Values estimated by a neural network for materials that may not exist (not simulated directly).

When the Fe(110)/Pd2Si(0001) (Fe2P type) interface is calculated with ML-r²SCAN+rVV10 (remark: this method failed a lab check), the work of separation is 3.5 J/m^2. We ran ML-r²SCAN+rVV10 on Cu3Au(111) on Pd-ended PdCoO2(0001) (delafossite structure) (remark: this method failed a lab check) and found that its work of separation is 3.9 J/m^2. When the Hf(0001)/BeO(10−10) (wurtzite type) interface is calculated with ML-r²SCAN+rVV10 (remark: this method failed a lab check), the work of separation is 1.2 J/m^2. We ran ML-r²SCAN+rVV10 on the CoAl(110)/In2O3(01−12) (corundum structure) interface (remark: this method failed a lab check) and found that its work of separation is 2.2 J/m^2. We ran ML-r²SCAN+rVV10 on the Cu3Au(111)/OsB2(210) (ruthenium diboride type) interface (remark: this method failed a lab check) and found that its work of separation is 2.9 J/m^2. We ran ML-r²SCAN+rVV10 on the CuPd(110)/La2SiO5(100) (X1 oxyorthosilicate type) interface (remark: this method failed a lab check) and found that its work of separation is 1.1 J/m^2. When Sb(0001) on YAlO3(100) (orthorhombic perovskite structure) is calculated with ML-r²SCAN+rVV10 (remark: this method failed a lab check), the work of separation is 0.4 J/m^2. We ran ML-r²SCAN+rVV10 on the Tl(0001)/Ti2N(110) (anti-rutile type) interface (remark: this method failed a lab check) and found that its work of separation is 2.1 J/m^2. When the Bi(0001)/W2C(101) (ζ-Fe2N type) interface is calculated with ML-r²SCAN+rVV10 (remark: this method failed a lab check), the work of separation is 1.7 J/m^2. When RuAl(110) on B2O3(01−11) (trigonal boria structure) is calculated with ML-r²SCAN+rVV10 (remark: this method failed a lab check), the work of separation is 0.5 J/m^2. We ran ML-r²SCAN+rVV10 on Zr(0001) on NbC(001) (rock salt structure) (remark: this method failed a lab check) and found that its work of separation is 3.6 J/m^2. When the Be(0001)/N-terminated TaN(11−21) (ε-TaN structure) interface is calculated with ML-r²SCAN+rVV10 (remark: this method failed a lab check), the work of separation is 2.6 J/m^2. We ran ML-r²SCAN+rVV10 on the Au(111)/CaF2(111) (fluorite type) interface (remark: this method failed a lab check) and found that its work of separation is 0.4 J/m^2. We ran ML-r²SCAN+rVV10 on the Ir(111)/LiYF4(101) (scheelite type) interface (remark: this method failed a lab check) and found that its work of separation is 0.5 J/m^2. We ran ML-r²SCAN+rVV10 on the Rh(001)/BP(110) (zinc blende type) interface (remark: this method failed a lab check) and found that its work of separation is 3.9 J/m^2. We ran ML-r²SCAN+rVV10 on the Cd(0001)/ZrO2(001) (tetragonal zirconia structure) interface (remark: this method failed a lab check) and found that its work of separation is 0.5 J/m^2.